β-Al1.5Ga0.5O3/β-Al0.75Ga1.25O3 on β-Al1.5In0.5O3(001) / an ML model of a dielectric-dependent hybrid + spin-orbit coupling (remark: this method failed a lab check) / hole barrier from the first layer into the second: -0.23 eV